Learned estimates of DFT results for known or invented materials (not simulated directly)

With ML-r2SCAN+rVV10, we obtain for Ru (0001) in contact with TaN-terminated Ta<sub>2</sub>N (11−21) (remark: this method failed a lab check) a work of separation of 5.0 J/m².
Calculations on Sr (001) in contact with C54-type TiSi<sub>2</sub> (001) with ML-r2SCAN+rVV10 (remark: this method failed a lab check) yield a work of separation of 1.5 J/m².